Output of a DFT surrogate for materials that may not exist (not simulated directly)

| crystal | space group | system | theory | unrelaxed defect formation energy [eV] |
|---|---|---|---|---|
| Sr2MgAu4Al3 | P-4m2, #115 | V_Al^{0}, Al-rich | ML-DFT (r2SCAN) | 1.44 |
| FeAl3B2 | Pbcn, #60 | V_Fe^{0}, Fe-rich | ML-DFT (r2SCAN) | 2.84 |
| Sc4TaMg5 | P4/mmm, #123 | V_Sc^{0}, Sc-rich | ML-DFT (r2SCAN) | 1.98 |
| YIr12B6 | R-3m, #166 | V_B^{0}, B-rich | ML-DFT (r2SCAN) | 1.64 |
| Ba2LaAg6 | P6/mmm, #191 | V_La^{0}, La-rich | ML-DFT (r2SCAN) | 2.60 |
| Ca7Mg32CdO40 | R3m, #160 | V_Mg^{0}, Mg-rich | ML-DFT (r2SCAN) | 9.1 |
| LaCr6Se8 | R-3, #148 | V_Cr^{0}, Cr-rich | ML-DFT (r2SCAN) | 0.98 |
| MgNiPdF6 | P-31c | neutral F vacancy, F-rich | ML-DFT (r2SCAN) | 5.12 |
| HgCd3S4 | P-43m, #215 | V_S^{0}, S-rich | ML-r2SCAN+rVV10 | 3.29 |
| Nb3Cd2N | P4132, #213 | V_Nb^{0}, Nb-rich | ML-DFT (r2SCAN) | 2.87 |
| NiPd3Ta4 | P21/m, #11 | V_Pd^{0}, Pd-rich | ML-DFT (r2SCAN) | 2.65 |
| HClO3 | P212121, #19 | V_H^{0}, H-rich | ML-r2SCAN+rVV10 | 2.86 |
| PbSe2O5 | C2/c, #15 | V_O^{0}, O-rich | ML-DFT (r2SCAN) | 2.69 |
| In4TiO8 | R3, #146 | V_O^{0}, O-rich | ML-DFT (r2SCAN) | 4.86 |
| Ag2TaNbO6 | R3, #146 | V_Nb^{0}, Nb-rich | ML-DFT (r2SCAN) | 18.7 |
| NdB | R-3m, #166 | V_B^{0}, B-rich | ML-DFT (r2SCAN) | 2.35 |